| formula | space group | method | average electron effective mass [m_e] |
|---|---|---|---|
| ordered Ca0.5Sr1.5Si | No. 26 | ML-DFT-r2SCAN | 0.25 |
| H11C6S2N5 | P4332 | ML-r²SCAN+rVV10 | 6 |
| CsHfON | No. 29 | ML-DFT-r2SCAN | 0.6 |
| NH4MgSbO4·6H2O | No. 31 | ML-r²SCAN+rVV10 | 0.6 |